Estimates, from a fitted model

# ML-estimated band gap [electron volts]; ML-estimated melting temperature T_m [K]; ML-estimated ΔH_f [eV/at.]; ML-estimated volume per atom V₀ [Å³]
Al2La3N5: 2.74 1940 -1.60 14.72
Ba3BP2.97Nb0.03O12: 6.19 1583 -3.10 14.79
RbCl0.9I0.1: 7.40 952 -2.19 37.5
KCrSbO6: 2.09 1046 -1.74 15.44
ordered AlP0.5Sb0.5: 1.84 1592 -0.49 24.3
Cd0.79Cu0.21S: 1.85 1446 -0.66 23.2
MgSi0.94Ge0.06O3: 7.95 1724 -3.17 9.99
Gd3NbO11Ru2: 1.20 1921 -2.77 12.42
Sb2S2.77Se0.23: 1.57 801 -0.28 24.6
Bi1.84Sb0.16Te3: 0.17 859 -0.16 33.5
K2S4SiSr: 4.16 1327 -1.62 25.9
Br4CsKPt (P4/mmm, tetragonal): 1.95 763 -1.37 37.6
Ga0.02Si0.98C: 2.65 2699 -0.34 10.42
La5As2Br3O9: 4.00 1614 -2.97 18.40
CuBiS2Br: 0.95 865 -0.47 23.1
Cs2CuCl3.29Br0.71 (I4/mmm, tetragonal): 2.00 679 -1.66 32.4
FSe4Tl3: 1.34 659 -0.52 27.1
K2CuZr0.75Sn0.25Se4: 1.43 1077 -1.14 27.2
Sb2Te1.27S1.73: 0.80 838 -0.22 27.9
CsSc5Se12Zn4: 1.56 1551 -1.51 24.5
Zn2.5Cd0.5P2: 1.16 1265 -0.32 18.69
KO10RbW3: 3.44 1260 -2.28 14.83
Eu2LaYbSe4S: 1.63 1756 -2.24 27.3
CsH3Ir2S3: 1.88 764 -0.46 18.95
Cl6Cs2InRb: 4.88 960 -2.01 33.3
NaNd0.05La0.95O2 (I4_1/amd, tetragonal): 5.06 1992 -2.96 16.08
SrGe0.06Zn1.94N2: 1.61 1619 -0.51 13.62
Ba2Fe2Te2O11: 2.37 1588 -1.97 14.59
BaS4SiSr: 4.08 1584 -1.88 25.4
SrLi2GeSe4: 2.54 1217 -1.28 23.9
Sr0.5La0.2Nb0.8O3: 3.75 1790 -3.19 13.66
CdCu3O15SeSm6: 2.18 1749 -2.61 13.42